A fitted model's guesses for materials that may not exist:

[ML-r²SCAN] ThPd₄CuSb₂ in R3̄m, #166: imaginary part of the dielectric constant due to interband transitions at 0.5 eV = 56
[ML-r²SCAN] Na2Ni3Si5 in Ibam: imaginary part of the dielectric constant due to interband transitions at 0.5 eV = 75